Properties predicted by machine learning for possibly hypothetical materials

| formula | space group | case | theory | remark | result |
|---|---|---|---|---|---|
| AgInO(SeO4) | C2/c | - | ML-DFT (r2SCAN) | - | enthalpy of formation -0.92 eV/atom |
| PtRhTe4 (platinum rhodium telluride) | P2/m, monoclinic | (1 0 0) facet | ML-r2SCAN+rVV10 | - | WF 5.10 eV |
| HgZn2Se3 (mercury zinc selenide) | P3m1, trigonal | Zn_Hg | ML-hybrid DFT (HSE06) | further charges may be stable | (+1/0) charge transition level above the VBM 0.01 eV |
| Ti2C2Se7(0 0 1) surface | C2/c, monoclinic | - | ML-DFT (r2SCAN) | - | ionization energy 5.58 eV |
| Ga2GeTe | I-42d | - | ML-DFT (r2SCAN) | - | κL (avg., isotopically pure, 300 K, r2SCAN-BTE) 10.8 W/(m·K) |
| Ag3PbCl2F6 | C2/m, monoclinic | - | ML-hybrid DFT (HSE06) | - | estimated energy band gap 0.00 eV |
| Rb2VSbSe2S3 | Pm, monoclinic | - | ML-r2SCAN+rVV10 | - | shear modulus G 6.3 GPa |
| HfNi2Ga contact on 6H-SiC(000-1) | - | - | ML-r2SCAN with HSE06 band edges | this method failed a lab check | n-type barrier height 1.17 eV |
| In2Ag2Se3S | Cm | - | ML-hybrid DFT (HSE06) | - | ion-clamped dielectric constant 6.76 |
| Y-Cu-Ga compound Y2Cu3Ga6 | I4mm, tetragonal | - | ML-DFT (r2SCAN) | - | estimated energy band gap 0.00 eV |
| I-42d magnesium germanium arsenide (001) on top of I-42d copper indium diselenide (110) | - | - | ML-r2SCAN+rVV10 with HSE06 band edges | - | valence band offset (film relative to the substrate) 0.18 eV |
| Ba2Zn3AgGe4 (barium zinc silver germanide) | P-4m2, tetragonal | - | ML-DFT (r2SCAN) | - | estimated energy band gap 0.00 eV |
| Li3Al2(NO4)3 | P21/c, monoclinic | - | ML-r2SCAN+U | - | estimated energy band gap 4.08 eV |
| Li-Ti-Ir-Al compound LiTiIrAl | F-43m, cubic | - | ML-DFT (r2SCAN) | - | bulk modulus B0 162 GPa |
| ordered RhMg0.2Zn0.8 | P4/mmm, tetragonal | - | ML-DFT (r2SCAN) | - | ωp 6.63 eV |
| Br2O5 | P21/c, monoclinic | at 300 K | ML-r2SCAN+rVV10 | - | lattice contribution to thermal conductivity in the isotopically pure limit 1.09 W/(m·K) |